Machine-learning estimates, not calculations

Cmc21 ZrGeTe4(010) on P21/c LaTaO4(100) by ML-predicted r2SCAN+rVV10 → work of separation 0.33 J/m²